YGa2/Si(100), with segregated As was studied in ML-r2SCAN with HSE06 band edges (remark: this method failed a lab check), where its ΦBn equals 0.18 eV.

a-SiO2/a-HfO2 (oxide layer: 75% Sr + 25% Nb) was studied in ML-r2SCAN (remark: a learned potential made the glass; this method failed a lab check; the HfO2 is largely crystalline), where its shift in threshold voltage equals -0.963 V.